Rough figures, taken from calculations and perturbed at random

diamond (C), magnesium–boron complex (Mg$_{\mathrm{C}}$–B$_{\mathrm{C}}$); approximate HSE06; pairing energy (positive means attraction) for Fermi level at the valence band maximum 3.06 eV
cassiterite (SnO$_{2}$), aluminum–aluminum complex (Al$_{\mathrm{Sn}}$–Al$_{\mathrm{Sn}}$); approximate HSE06; pairing energy (positive means attraction) for Fermi level in the middle of the gap -0.03 eV
Si-I, silicon–gold complex (Si$_{\mathrm{i}}$–Au$_{\mathrm{Si}}$); approximate HSE06 (remark: Au_Si–Si_i(0) has rearranged away from the named sites); pairing energy (positive means attraction) for neutral pair from neutral constituents 3 eV
bromellite (BeO), vacancy–fluorine complex (Vac$_{\mathrm{Be}}$–F$_{\mathrm{O}}$); approximate HSE06; pairing energy (positive means attraction) for neutral pair from neutral constituents 8.29 eV